Approximate values: calculated results with some random noise added.

In this work, the association energy ((Al_Ti-Y_Ti)[+] from Al_Ti[0] + Y_Ti[+], energy released on pairing) for Y substituting for Ti next to Al substituting for Ti (YTi–AlTi) in anatase (TiO2) (remark: the host may rearrange around Al_Ti–Y_Ti(+1); a lower state of Al_Ti–Y_Ti(+1) may be missing; the host may rearrange around Y_Ti(+1)) at the approximate DFT (r2SCAN) level is about 0.7 eV.
As for La in Co at 650 K, the grain boundary segregation free energy with approximate DFT (r2SCAN) comes out at -2.71 eV.
The approximate DFT (r2SCAN) number for the dopant–vacancy binding energy (positive for a bound pair) of vacancy-mediated Mo diffusion on the Ti sublattice in hcp Ti is about 0.12 eV.
For PtTe2 on HfSe2 (remark: unreliable, as it has next to no gap; this method failed a lab check: barrier for holes), the Ev(HfSe2) - Ev(PtTe2) expected from approximate r²SCAN+rVV10 with HSE06 band edges is about -1.32 eV.
As for the zirconia (001) (P4_2/nmc)/SrN2O6 (100) (Pa-3) interface, the Ev(ZrO2) - Ev(SrN2O6) with approximate r²SCAN+rVV10 with HSE06 band edges comes out at about 0.3 eV.
Approximate hybrid DFT (HSE06) (2+/+) charge transition level above the VBM for S on Si's site next to a vacancy of Si in diamond cubic Si (Fd-3m) (remark: at or just beyond a band edge in HSE06): about 0.09 eV.
Result for PbI2 on ZrS2 (remark: this method failed a lab check: barrier for holes), approximate r²SCAN+rVV10 with HSE06 band edges level, Ev(ZrS2) - Ev(PbI2): -0.3 eV.
Density functional theory with approximate DFT (r2SCAN) puts the W_sep (unrelaxed) for Ti3Pt/silica (remark: a learned potential made the glass) at about 2.98 J/m2.
Checked the approximate r²SCAN+rVV10 with HSE06 band edges p-type SBH for Cu6Sn5 (001) (C2/c)/LuNiSb (110) (F-43m) (remark: this method failed a lab check: a barrier's change between two metals on one substrate) and got -0.2 eV.
If approximate hybrid DFT (HSE06) is used for a Zn-site vacancy next to Li substituting for Zn (VZn–LiZn) in monoclinic InGaZnO4 (P2/m, compositionally ordered alloy) (remark: the host may rearrange around Li_Zn–v_Zn(0); the host may rearrange around v_Zn(0)), the resulting association energy (neutral defects, energy released on pairing) is 1.70 eV.
Result for a N-on-O antisite defect next to B substituting for Si (NO–BSi) in sinoite (Si2N2O), approximate hybrid DFT (HSE06) level, association energy ((B_Si-N_O)[2-] from B_Si[-] + N_O[-], energy released on pairing): about -1.2 eV.
Question: For 6H SiC(0001)B on P-3m1 CaMg2N2(0001), what is the Ev(SiC) - Ev(CaMg2N2) in approximate r²SCAN+rVV10 with HSE06 band edges? Answer: -1.10 eV.
At the approximate DFT (r2SCAN) level, the (0/-) charge transition level above the VBM for an Al-site vacancy next to Te substituting for As (VAl–TeAs) in cubic AlAs is about 0.2 eV.
Our approximate r²SCAN with HSE06 band edges estimate of the p-type SBH for a ruthenium diboride/AlGaAs2 (001) stack (remark: this method failed its lab check) is 0.72 eV.
In this work, the association energy (Fermi level in the middle of the gap, energy released on pairing) for Sb substituting for Ge next to Al substituting for Ge (SbGe–AlGe) in rutile GeO2 at the approximate hybrid DFT (HSE06) level is about 0.37 eV.
